Calculated results with some random noise added

approximate r2SCAN predicts that Ar(i) in charge state 0 in TiO2 (P42/mnm) (rutile) (remark: In r2SCAN a form with the displaced host atom further from the guest, or the host further rearranged, lies up to 0.3 eV below the lowest compact form) has a hopping barrier for long-range diffusion (along [0 0 1]) of 0.72 eV.

approximate r2SCAN gives Cu(Be) diffusing via V(Be) with charge -2 in BeO (P63mc) (wurtzite, unpaired electrons: 1) a migration barrier (within the (0 0 1) plane) of 2.75 eV.

approximate r2SCAN gives Mn in interstitial configuration [+1] in Cu2O (cuprite, unpaired electrons: 4) (remark: In r2SCAN a form with the displaced host atom further from the guest, or the host further rearranged, lies up to 0.3 eV below the lowest compact form) a migration enthalpy (in all three dimensions) of 0.31 eV.

approximate r2SCAN predicts that Ca_Al with a neighbouring V_Al carrying total charge -4 in AlAs (zinc-blende) (remark: The guest and the vacancy have formal charges of one sign, so they may repel, and be kept together only by the definition; In r2SCAN a form with the empty site further from the guest, or the host further rearranged, lies up to 0.1 eV below the lowest compact form; The r2SCAN search in 216 sites also met a path whose top is at only about 1.5 eV) has a rate-limiting migration barrier (in all three dimensions) of 1.91 eV.

approximate r2SCAN gives interstitial B in charge state +3 in ZnO (wurtzite) a migration energy (within the (0 0 1) plane) of 1.47 eV.

approximate HSE06 predicts that Ru atom at an interstitial site in the +3 charge state in SnO2 (P42/mnm) (rutile, unpaired electrons: 1) (remark: r2SCAN's barrier changed by -0.32 eV from the smaller supercell to the larger, so it may not be converged in the cell's size; If the spin changes on the way, to 3 unpaired electrons, the barrier in r2SCAN could be as low as 1.95 eV; If the spin changes on the way, to 3 unpaired electrons, the barrier in HSE06 could be as low as 2.03 eV) has an activation energy for migration (along [1 -1 0]) of 2.72 eV.

approximate r2SCAN predicts that interstitially diffusing Mo with charge 0 in Ge (Fd-3m) (diamond-cubic) (remark: At the highest saddle the closed shell isn't the lowest electronic state; If the spin changes on the way, to 2 unpaired electrons, the barrier in r2SCAN in the smaller cell could be as low as 0.80 eV; If the spin changes on the way, to 4 unpaired electrons, the barrier in r2SCAN could be as low as 0.80 eV; If the spin changes on the way, to 4 unpaired electrons, the barrier in HSE06 could be as low as 0.87 eV) has a hopping barrier for long-range diffusion (in all three dimensions) of 0.93 eV.

approximate r2SCAN gives the S_As-V_As pair in charge state -2 in GaAs (F-43m) (zinc-blende) a long-range migration barrier (in all three dimensions) of 2.77 eV.

approximate r2SCAN gives diffusing Ar interstitials with charge 0 in wurtzite AlN (remark: r2SCAN's barrier changed by +0.46 eV from the smaller supercell to the larger, so it may not be converged in the cell's size) a migration barrier (within the (0 0 1) plane) of 1.91 eV.

approximate r2SCAN gives interstitial La atoms, q = +3 in 3C-SiC an activation energy for migration (in all three dimensions) of 3.2 eV.

approximate HSE06 gives interstitially diffusing Hf in charge state +2 in zinc-blende ZnSe a long-range migration barrier (in all three dimensions) of 0.92 eV.

approximate r2SCAN predicts that interstitial Ar diffusion in ZnS (F-43m) (zinc-blende, charge 0) (remark: The lowest form's or the saddle's largest moves, in the smaller cell and then in HSE06, add up to over 0.8 Å, so HSE06's value is less sure) has an energy barrier for diffusion (excluding formation) (in all three dimensions) of 0.43 eV.

approximate r2SCAN predicts that interstitial Al atoms carrying total charge +1 in GaN (wurtzite) has a rate-limiting migration barrier (within the (0 0 1) plane) of 1.83 eV.